Approximate values from a learned model for known or invented materials

- Mg₇Pd₄O₁₅ in Pc, monoclinic: ML-r2SCAN with spin–orbit coupling conduction-band spin splitting 0.4 meV
- Co₄Ni₄Ir in I4/mmm, tetragonal: ML-DFT (r2SCAN) color coordinate L* 85.2
- Ga₄SnAs₂Se in I4̄2m, tetragonal: ML-r2SCAN+rVV10 phonon cut-off frequency ν_max 276 cm^-1
- Sc₂Ni₂₁Zr₆ in Fm3̄m, cubic: ML-DFT (r2SCAN) lowest bulk plasmon energy 12.5 eV
- Pb₂NiF₆ in P4₂/mnm, tetragonal: ML-r2SCAN+U and HSE06 highest polar longitudinal optical phonon frequency 477 cm^-1
- amorphous Se-Ge-Te (35 at.% Ge and 12 at.% Te, balance Se): ML-r2SCAN+rVV10 (remark: a learned potential made the glass) average coordination number 2.7
- Al₂SbP₂ in C2/m, monoclinic: ML-DFT (r2SCAN) reflectance (λ = 633 nm) 33.9 %
- Y2MgPt2 in C2/c: ML-DFT (r2SCAN) imaginary permittivity ε″ at 633 nm 14.4
- amorphous B-Co-Fe-Si (34 at.% Co, 19 at.% Fe and 6 at.% Si, balance B): ML-DFT (r2SCAN) (remark: a learned potential made the glass) mean bond distance 2.296 Å
- PdBi₂O₄Cl in P4/mmm, tetragonal, 300 K: ML-DFT (r2SCAN) anharmonic phonon linewidth as a percentage of phonon frequency (weighted by heat capacity) 2.93
- LaCuSn in P6₃/mmc, hexagonal: ML-DFT (r2SCAN) elastic stiffness constant C44 48.2 GPa
- GaIrSe₃ in Pnma, orthorhombic: ML-GW (G₀W₀@r2SCAN) predicted minimum vertical band gap in the presence of SOC 2.14 eV
- Ca₂SrO₃ in Immm, orthorhombic: ML-r2SCAN+U+rVV10 predicted minimum direct band gap 4.04 eV
- PtF₄(010) [Fdd2]/NaCl(100) [Fm3̄m]: ML-r2SCAN+rVV10 with HSE06 band edges conduction band offset of the film with respect to the substrate -4.30 eV
- GeNTe in P2₁/c, monoclinic: ML-DFT (r2SCAN) r2SCAN band gap before spin-orbit correction 0.80 eV
- Ir₅InS in P4/mmm, tetragonal: ML-DFT (r2SCAN) magnetic moment per atom 0.000 Bohr magnetons per atom